Estimated by a model fitted to DFT

rutile TiO2 [P42/mnm], C on Ti's site next to S on O's site
functional: estimated HSE06
binding energy (positive if they attract) (between neutral defects): 1.37 eV

α-quartz SiO2, complex of Ag at a Si site and a missing O atom
functional: ML-predicted HSE06
energy gain upon Ag_Si(-3) + v_O(0) → Ag_Si–v_O(-3): 1.71 eV

4H-SiC [P63mc], In on Si's site next to interstitial Fe
functional: ML-estimated HSE06
binding energy (positive if they attract) (In_Si(-1) + Fe_i(0) → In_Si–Fe_i(-1)): 0.15 eV

zinc-blende SiGe, Ag at a site normally held by Ge with one Ga atom in place of a host Ge atom as its nearest neighbour, an ordered alloy
functional: surrogate HSE06
remark: shallow levels aren't counted
-1/-2 ionization level above the VBM: 0.73 eV

β-Ga2O3, interstitial Co next to interstitial O
functional: ML-estimated HSE06
pair binding energy (Co_i(+1) + O_i(-2) → Co_i–O_i(-1)): 1.45 eV

monoclinic HfO2, complex of As substituting for Hf and Na replacing a Hf atom
functional: surrogate HSE06
remark: shallow levels aren't counted
transition level below conduction band (-4/-6): 0.2 eV

rutile SnO2, As in interstitial configuration carrying total charge -1
functional: estimated HSE06
diffusion barrier: 0.77 eV

wurtzite AlN [P63mc], complex of Fe in place of one Al atom and a vacant N site
functional: ML-estimated HSE06
pair binding energy at total charge -1: 1.79 eV

theta-Al2O3, Li on Al's site next to Li on Al's site
functional: ML-estimated HSE06
remark: shallow levels aren't counted
transition level below conduction band (-3/-4): 3.4 eV

diamond-cubic Ge [Fd-3m], Ag on Ge's site next to interstitial F
functional: ML-HSE06
binding energy in the neutral charge state: 0.86 eV

cubic calcium fluoride, missing F atom next to an interstitial vanadium atom
functional: ML-predicted HSE
pairing energy (positive means attraction) for v_F^• + vanadium_i^•• → (v_F-vanadium_i)^•••: -0.85 eV

diamond, N occupying one C site adjacent to one Pt atom in place of a host C atom
functional: ML-estimated HSE06
remark: shallow levels aren't counted
location of ε(+1/0) above the valence band edge: 1.82 eV

zinc-blende GaSb, complex of Cu replacing a Ga atom and a Cl atom at an interstitial site
functional: ML-HSE06
binding energy for Cu_Ga(-2) + Cl_i(+1) → Cu_Ga–Cl_i(-1): 0.7 eV

CdTe [F-43m], Be migration by the interstitial mechanism, zinc-blende, charge +2
functional: ML-estimated HSE06
hopping barrier for long-range diffusion: 0.77 eV

zinc-blende ZnSe, S_int^0
functional: ML-estimated r2SCAN
rate-limiting migration barrier: 0.65 eV

zinc-blende ZnS, interstitial Be atom in charge state 0
functional: ML-r2SCAN
rate-limiting migration barrier: 0.93 eV